Estimated by a model fitted to DFT

According to ML-estimated HSE06, Ba on Zr's site next to Se on O's site in monoclinic ZrO2 has an energy released by the reaction Ba_Zr(-2) + Se_O(+2) → Ba_Zr–Se_O(0) of 1.74 eV.
According to ML-estimated HSE06, Cu occupying one Al site directly beside the Cl_O substitutional defect in α-Al2O3 has a binding energy of the +2 complex of 0.89 eV.
At the ML-estimated HSE06 level, the Si_N-Sr_Si pair in β-Si3N4 shows a binding energy (positive if they attract) (Fermi level at the conduction band's bottom) of -0.63 eV.
At the ML-HSE06 level, the 1NN complex of the P_C substitutional defect with W occupying one Si site in 4H-SiC shows a binding energy (positive if they attract) (Fermi level at mid-gap) of 0.22 eV.
According to estimated HSE06, the first-neighbour pair formed by substitutional Au on the C site and the Hf-on-C substitution in C in Fd-3m has an energy lowering upon pairing, Au_C(+1) + Hf_C(0) → Au_C–Hf_C(+1) of 3.82 eV.
According to ML-HSE06, the C_O-Y_Zn pair in wurtzite ZnO in P63mc has a neutral complex dissociation energy of 1.19 eV.
According to surrogate HSE06, S on O's site next to interstitial vanadium (V, which isn't a vacancy) in β-Ga2O3 in C2/m has a binding energy E<sub>b</sub> for (S<sub>O</sub>–vanadium<sub>i</sub>)[7+] from S<sub>O</sub>[4+] + vanadium<sub>i</sub>[3+] (energy cost of separating the pair) of -2.28 eV.
At the ML-estimated HSE06 level, Ni at a Hf site paired with a Ni atom at an interstitial site in monoclinic HfO2 in P21/c shows a binding energy for all-neutral constituents of 4.29 eV.